Machine-learning estimates for real and hypothetical materials:

1. TiGa2Sn2 in C2/m: ML-r2SCAN meta-GGA Debye temperature θD 273 K
2. YPtGa5 in P4/mmm: ML-r2SCAN meta-GGA Debye temperature θD 287 K
3. O9Pb4Ta2 in P-3c1, No. 165: ML-r²SCAN+U Debye temperature θD 207 K
4. Zn2FeAlPO3 in P4/nmm: ML-r2SCAN meta-GGA Debye temperature θD 488 K